Mg3Cu2Ga3 (Cmcm) by ML-r2SCAN -> estimated E_gap 0.00 eV